Output of a DFT surrogate for known or invented materials (not calculations):

ML-r2SCAN gives Hf2PbB [#194] a daylight through a 10 nm film of 26 %.
ML-r2SCAN predicts that MnV11N6 [#8] has a daylight through a 10 nm film of 18 %.
ML-r2SCAN predicts that Sr2NiPtAg4 [#225] has a daylight through a 10 nm film of 32 %.
ML-r2SCAN+rVV10 gives RbZn6Bi4 [I4/mmm] a daylight through a 10 nm film of 17 %.
ML-r2SCAN predicts that La2CuZn3 [#25] has a daylight through a 10 nm film of 35 %.
ML-r2SCAN gives Ni2MgRh4P3 [P-4m2] a daylight through a 10 nm film of 25 %.
ML-r2SCAN predicts that MoPd2Ca [R3m] has a daylight through a 10 nm film of 25 %.
ML-r2SCAN gives LaMgFe2In2 [#2] a daylight through a 10 nm film of 24 %.
ML-r2SCAN gives La2Pd4AuSb3 [#115] a daylight through a 10 nm film of 33 %.
ML-r2SCAN gives TaFeGaAl [#156] a daylight through a 10 nm film of 22 %.
ML-r2SCAN gives CaGaSi4 [#55] a daylight through a 10 nm film of 24 %.
ML-r2SCAN predicts that Sr2Pt4ZnSn3 [#129] has a daylight through a 10 nm film of 37 %.
ML-r2SCAN gives TiZr4InN2 [#187] a daylight through a 10 nm film of 22 %.
ML-r2SCAN gives Ga3Co13Ir6Pb9 [#220] a daylight through a 10 nm film of 21 %.
ML-r2SCAN gives Ti5RhGa2 [#139] a daylight through a 10 nm film of 22 %.
ML-r2SCAN predicts that Ca2RhGe [Amm2] has a daylight through a 10 nm film of 33 %.
ML-r2SCAN predicts that Y2Rh2In3 [#12] has a daylight through a 10 nm film of 30 %.
ML-r2SCAN gives Cu6Ni2Ta [C2/m] a daylight through a 10 nm film of 18 %.
ML-r2SCAN predicts that DyMn3Al9 [P4/mmm] has a daylight through a 10 nm film of 20 %.
ML-r2SCAN gives Zn3Sn2Ga7 [#65] a daylight through a 10 nm film of 10 %.
ML-r2SCAN predicts that BaMnN3 [#63] has a daylight through a 10 nm film of 36 %.
ML-r2SCAN gives ScTi6Sn4 [#166] a daylight through a 10 nm film of 27 %.
ML-r2SCAN predicts that BaVPtMg2 [#119] has a daylight through a 10 nm film of 32 %.
ML-r2SCAN gives Pt2RhAu [#123] a daylight through a 10 nm film of 17 %.